Formula & Method & Remark & Hole barrier from the first layer into the second [eV] \\
\hline
β-In$_{0.5}$Al$_{1.5}$O$_{3}$/β-In$_{0.25}$Al$_{0.75}$YO$_{3}$ interface grown on β-Ga$_{2}$O$_{3}$(−201) & an ML model of a dielectric-dependent hybrid + spin-orbit coupling & this method failed a lab check & 0.0 \\